Estimates, from a fitted model

Each compound, then its ML-estimated band gap [eV]
AgLaGeS4, 2.85
K3Nb2RbSe10.56S0.44, 1.72
LiSm2IrS6, 1.41
Li0.9Zn0.1Ga0.2Ge1.8N3, 3.67
RbCd2F5, 6.22
Mg0.89Zn0.11O, 6.70
SnAlB0.95Cr0.05O4, 3.31
ZnSi, 0.86
Ba5Ta5O17, 4.04
Sr2.85Ca0.15ZnTa2O9 (P-3m1), 4.45
LiIn3Te2As2 (P-4m2), 1.02
GaPSe4, 2.36
CsLuSe2, 3.13
BaCeCdGeS6, 2.41
EuBiP2O8, 2.93
CdInSbSe3, 1.47
Bi1.79Sb0.21S3, 1.25
Rb2SeBr6 (Fm-3m), 2.04
Hg3ISe2Cl, 2.30
Ta11(MnCl15)2, 1.51
Zn0.29Co0.71GeN2, 2.30
CaHgSiSe4, 2.49
Ni5Se4Cl2O12 (P-1), 3.41
Zn0.9Mg0.1S, 3.67
Ru0.75Os0.25P2, 0.87
BiSCl0.74I0.26, 1.74
BaS0.8O0.2, 3.42
Ge0.11Ca0.89Se, 2.91
Li2Sn2S5, 2.07
Rb0.95Cs0.05Cl, 8.29
Li0.2Ga4Cu1.8Te7, 1.13
K2Zn3Si2S7.9Se0.1 (Aea2), 3.69